Approximate values from a learned model (not simulated directly):

Q: What does ML-r2SCAN give for tetragonal YPdAu₂ (P4/mmm)?
A: The DOS at E_F is 0.409 per eV per atom.

Q: What does ML-r2SCAN give for monoclinic Zr₄AgB₄ (C2/m)?
A: The DOS at E_F is 0.420 per eV per atom.

Q: What does ML-r2SCAN give for orthorhombic CaAu₅In₇ (Imm2)?
A: The DOS at E_F is 0.315 per eV per atom.

Q: What does ML-r²SCAN+rVV10 give for monoclinic SrV₆In₂As₆ (P2₁/m)?
A: The DOS at E_F is 0.393 per eV per atom.

Task: estimate the ML-r2SCAN result for orthorhombic Y₂MgZnGaRh (Pnma).
Answer: DOS at E_F 0.600 per eV per atom

Task: estimate the ML-r2SCAN result for triclinic FeRhIr₃ (P1̄).
Answer: DOS at E_F 0.90 per eV per atom

Task: estimate the ML-r2SCAN result for monoclinic Sr₂ZrOsO₆ (P2₁/c).
Answer: DOS at E_F 0.199 per eV per atom

Q: What does ML-r2SCAN give for rhombohedral Ni₄W₃In (R3̄m)?
A: The DOS at E_F is 0.659 per eV per atom.

Q: What does ML-r²SCAN+rVV10 give for tetragonal SrMnSi (P4/nmm)?
A: The DOS at E_F is 0.086 per eV per atom.

Q: What does ML-r2SCAN give for orthorhombic CeHfThBi₂PS₂ (Pmm2)?
A: The DOS at E_F is 0.363 per eV per atom.

Task: estimate the ML-r2SCAN result for tetragonal Sr₂Mg (I4/mmm).
Answer: DOS at E_F 1.05 per eV per atom

Q: What does ML-r2SCAN give for monoclinic Mn₂₁CuSn₇PtSe₃₁ (C2)?
A: The DOS at E_F is 0.166 per eV per atom.

Q: What does ML-r²SCAN+rVV10 give for triclinic AuPdTe₄ (P1̄)?
A: The DOS at E_F is 0.443 per eV per atom.

Task: estimate the ML-r2SCAN result for Y2In3 (I4/mmm).
Answer: DOS at E_F 0.565 per eV per atom

Q: What does ML-r2SCAN give for V6Se (R-3)?
A: The DOS at E_F is 0.82 per eV per atom.

Q: What does ML-r2SCAN give for Ca3Cu3In8 (Immm)?
A: The DOS at E_F is 0.286 per eV per atom.